# Estimates from a network trained on simulations for known or invented materials

SrCd₂O₃ (Immm) by ML-DFT (r2SCAN) => elastic stiffness C12 83 GPa
Sr₃Ce₂ThN₆ (P6₃) by ML-r2SCAN shifted to the HSE06 gap => limiting efficiency of a 0.5-micrometre-thick solar cell based on the direct absorption spectrum 15 %
Ca₃Mg₄Si₄ (Immm) by ML-DFT (r2SCAN) => spectral reflectance R(λ) at 633 nm 50 %
Pb₃Ir₂Se₃ (R3̄) by ML-DFT (r2SCAN) => B/G 1.9